ScCdPSe (#160)
functional: ML-HSE06+D3
estimated minimum direct energy gap: 2.5 eV

MnAsO2Cl (#11)
functional: ML-r2SCAN
estimated minimum direct energy gap: 3.3 eV